Estimates for ideal, clean interfaces

* cubic Cu(111)/hexagonal BeO(10-10) interface: ML-predicted r²SCAN+rVV10 (remark: this method failed a lab check: work of separation) work of separation 0.84 J/m²
* trigonal ZrTe2(0001)/rhombohedral RbHoO2(10-14) interface: ML-predicted r²SCAN+rVV10 (remark: this method failed a lab check: work of separation) work of separation 0.39 J/m²
* hexagonal LaCu2(10-11)/trigonal CaZn2As2(0001) interface: ML-predicted r²SCAN+rVV10 (remark: this method failed a lab check: work of separation) work of separation 1.71 J/m²
* cubic Cr(110)/cubic C(110) interface: ML-predicted r²SCAN+rVV10 (remark: this method failed a lab check: work of separation) work of separation 5.96 J/m²
* rhombohedral BiFeO3(11-20)/cubic NaI(110) interface: ML-predicted r²SCAN+rVV10 work of separation 0.6 J/m²
* Hf(0001) in contact with Mo-terminated A15-structured Mo3Si(001): ML-predicted r²SCAN+rVV10 (remark: this method has passed no lab check, and failed one on pairs that react) work of separation 4.2 J/m²
* I4/mcm CuAl2(211) on R-3m RbLaS2(10-14): ML-predicted r²SCAN+rVV10 (remark: this method failed a lab check: work of separation) work of separation 0.83 J/m²
* hexagonal PtSn(10-11)/tetragonal Ba2Nb5O9(001) interface: ML-predicted r²SCAN+rVV10 work of separation 1.52 J/m²
* cubic FeSi(110)/SiC(100) (F-43m) interface: ML-predicted r²SCAN+rVV10 work of separation 4.82 J/m²
* orthorhombic Pd3S(001)/trigonal Ti6O(0001) interface: ML-predicted r²SCAN+rVV10 work of separation 4.23 J/m²
* HfO2(100) (Pca21)/cubic Ca3SnO(110) interface: ML-predicted r²SCAN+rVV10 work of separation 1.02 J/m²
* cubic Pd(100)/hexagonal Y5Ge3(10-10) interface: ML-predicted r²SCAN+rVV10 work of separation 4.19 J/m²
* orthorhombic TiGe2(010)/orthorhombic OsP2(010) interface: ML-predicted r²SCAN+rVV10 (remark: this method failed a lab check: work of separation) work of separation 2.43 J/m²
* Pm-3m NiAl(110) on P-3m1 Nd2O2Se(0001): ML-predicted r²SCAN+rVV10 (remark: this method failed a lab check: work of separation) work of separation 1.11 J/m²
* P4/nmm TaMoN(001) on Cmcm ZrSi(001): ML-predicted r²SCAN+rVV10 work of separation 1.77 J/m²
* cubic BaSnO3(100)/orthorhombic RbO(001) interface: ML-predicted r²SCAN+rVV10 work of separation 0.75 J/m²
* hexagonal LaGa2(10-12)/cubic ScAl3(100) interface: ML-predicted r²SCAN+rVV10 work of separation 1.91 J/m²
* cubic LuIr2(110)/cubic HfMo2(110) interface: ML-predicted r²SCAN+rVV10 work of separation 6.33 J/m²
* cubic YH2(110)/hexagonal LaGa2(10-11) interface: ML-predicted r²SCAN+rVV10 work of separation 1.44 J/m²
* cubic LaS(100)/hexagonal NbN(10-10) interface: ML-predicted r²SCAN+rVV10 work of separation 2.2 J/m²
* P63/mmc MoTe2(0001) on P-3m1 CaZn2As2(0001): ML-predicted r²SCAN+rVV10 work of separation 0.41 J/m²
* tetragonal SrNb4O6(001)/cubic CoAl2O4(100) interface: ML-predicted r²SCAN+rVV10 (remark: this method failed a lab check: work of separation) work of separation 2.48 J/m²
* tetragonal TiH2(101)/hexagonal WN(0001) interface: ML-predicted r²SCAN+rVV10 work of separation 4.19 J/m²
* rhombohedral NaTmS2(0001)/cubic MgSe(100) interface: ML-predicted r²SCAN+rVV10 work of separation 0.33 J/m²
* P63/mmc Tc(0001) on R-3 ZnTiO3(10-14): ML-predicted r²SCAN+rVV10 (remark: this method failed a lab check: work of separation) work of separation 1.85 J/m²
* Pnma SrRuO3(010) on Pnma La2TiO5(100): ML-predicted r²SCAN+rVV10 (remark: this method failed a lab check: work of separation) work of separation 2.17 J/m²
* hexagonal YSi2(10-11)/cubic TiIr3(100) interface: ML-predicted r²SCAN+rVV10 work of separation 4.6 J/m²
* hexagonal Pd2Si(10-10)/hexagonal Ru(0001) interface: ML-predicted r²SCAN+rVV10 work of separation 3.92 J/m²
* tetragonal K2UO4(001)/monoclinic Ba2TiO4(10-1) interface: ML-predicted r²SCAN+rVV10 work of separation 0.52 J/m²
* I4/mcm Ni2B(110) on R32 Ni3Se2(10-11): ML-predicted r²SCAN+rVV10 work of separation 2.42 J/m²
* hexagonal Ti5Si3(0001)/hexagonal Dy(10-11) interface: ML-predicted r²SCAN+rVV10 work of separation 2.85 J/m²
* orthorhombic Ru2Si(001)/hexagonal GaN(11-20) interface: ML-predicted r²SCAN+rVV10 (remark: this method failed a lab check: work of separation) work of separation 2.16 J/m²